# A fitted model's guesses for possibly hypothetical materials (not first-principles results)

Pm-3m VIr3(100) on F-43m AlP(110); ML-r²SCAN+rVV10 with HSE06 band edges (remark: this method failed a lab check); φ<sub>Bn</sub> 0.70 eV
P63/mmc Mo2GaC(10-12) on P63mc CdS(0001)A; ML-r²SCAN+rVV10 with HSE06 band edges (remark: this method failed a lab check); φ<sub>Bn</sub> 0.26 eV
cubic CoCr<sub>2</sub>O<sub>4</sub> (100) covered by hexagonal Mg (10-10); ML-r²SCAN+rVV10 with HSE06 band edges (remark: this method failed a lab check); φ<sub>Bn</sub> 1.61 eV
zinc-blende ZnTe (100) covered by body-centered tetragonal In (110); ML-r²SCAN+rVV10 with HSE06 band edges (remark: this method failed a lab check); φ<sub>Bn</sub> 1.40 eV